Compound & Theory & Remark & Ideal work of separation [J/m2] \\
\hline
C2/m HgCdO2(11-1) on I-42d SiO2(101) & ML-r2SCAN+rVV10 & this method failed a lab check & 2.01 \\
P63/mmc C(0001) on P-4m2 AlInP2(100) [zincblende (110)] & ML-r2SCAN+rVV10 & this method failed a lab check & 0.22 \\
P63/m AcBr3(11-20) on P4/nmm AcOCl(001) & ML-r2SCAN+rVV10 & this method failed a lab check & 0.32 \\
R-3m SrNiF6(11-20) on P4/mmm MnIr(110) & ML-r2SCAN+rVV10 & this method failed a lab check & 2.59 \\